Na2O2 in No. 174 | ML-r²SCAN (remark: without LO-TO splitting) | highest optical phonon frequency at Γ 825 cm⁻¹
KCuU2V2O12 in No. 7 | ML-r²SCAN (remark: without LO-TO splitting) | highest optical phonon frequency at Γ 964 cm⁻¹
Pr2CoSi2 in C2/m | ML-r²SCAN (remark: without LO-TO splitting) | highest optical phonon frequency at Γ 327 cm⁻¹
Cu3Ni2Pt5 in No. 164 | ML-r²SCAN (remark: without LO-TO splitting) | highest optical phonon frequency at Γ 247 cm⁻¹
Ni2Ga2O5 in P21 | ML-r2SCAN+U (remark: without LO-TO splitting) | highest optical phonon frequency at Γ 706 cm⁻¹
TiP2S6 in No. 84 | ML-r2SCANh (remark: without LO-TO splitting) | highest optical phonon frequency at Γ 625 cm⁻¹
Cd2Ta2O7 in Fd-3m | ML-r²SCAN (remark: without LO-TO splitting) | highest optical phonon frequency at Γ 928 cm⁻¹
ordered LaGa0.5In0.5O3 in No. 14 | ML-HSE (remark: without LO-TO splitting) | highest optical phonon frequency at Γ 660 cm⁻¹
BPTeSe3 in No. 160 | ML-r2SCAN+rVV10 (remark: without LO-TO splitting) | highest optical phonon frequency at Γ 698 cm⁻¹
FrZn2HP2O8 in No. 64 | ML-r2SCAN+rVV10 (remark: without LO-TO splitting) | highest optical phonon frequency at Γ 2047 cm⁻¹
Ba2CaMgO4 in No. 3 | ML-r²SCAN (remark: without LO-TO splitting) | highest optical phonon frequency at Γ 579 cm⁻¹
Tl3Sb2Au2SCl11 in No. 164 | ML-r2SCAN+rVV10 (remark: without LO-TO splitting) | highest optical phonon frequency at Γ 386 cm⁻¹
TiGe4PtO12 in No. 31 | ML-r²SCAN (remark: without LO-TO splitting) | highest optical phonon frequency at Γ 838 cm⁻¹
BH in P-3m1 | ML-r2SCAN+rVV10 (remark: without LO-TO splitting) | highest optical phonon frequency at Γ 3136 cm⁻¹
Sb2Te3 in No. 166 | ML-r2SCAN+rVV10 (remark: without LO-TO splitting) | highest optical phonon frequency at Γ 170 cm⁻¹
Mg2Al2Te2S3 in P-3m1 | ML-r2SCAN+rVV10 (remark: without LO-TO splitting) | highest optical phonon frequency at Γ 568 cm⁻¹